Estimated by a model fitted to DFT

m-hafnia, boron-boron pair (BHf–BHf) | ML-estimated HSE06 hybrid DFT | association energy for neutral defects (isolated defects minus complex) 1.57 eV
bixbyite indium(III) oxide, iron–vacancy pair moving on the indium sublattice, 2+ charge state | surrogate r2SCAN meta-GGA | migration barrier 2.64 eV
hexagonal lanthana, vacancy-carbon pair (Vac_O–C_i) | ML-HSE06 hybrid DFT | association energy for Vac_O^0 + C_i^2- -> (Vac_O–C_i)^2- (isolated defects minus complex) 0.9 eV
α-aluminum oxide, lithium-lithium pair (LiAl–LiAl) | ML-predicted HSE06 hybrid DFT (remark: shallow levels aren't counted) | (2-/3-) defect level above the top of the valence band 2.25 eV
orthorhombic yttrium fluoride, interstitial copper (Cu_i) diffusion, 1+ charge state | ML-r2SCAN meta-GGA | migration barrier 0.91 eV
Si (silicon), carbon-iron pair (C_i–Fe_i) | ML-predicted HSE06 hybrid DFT | association energy for C_i^- + Fe_i^0 -> (C_i–Fe_i)^- (isolated defects minus complex) 1.47 eV
rhombohedral perovskite LAO, calcium-scandium pair (CaLa–ScLa) | estimated HSE06 hybrid DFT (remark: shallow levels aren't counted) | (0/-) defect level below the bottom of the conduction band 4.92 eV
monoclinic zirconium dioxide, interstitial iron (Fe_i) diffusion, 2+ charge state | ML-r2SCAN meta-GGA | migration barrier 3.21 eV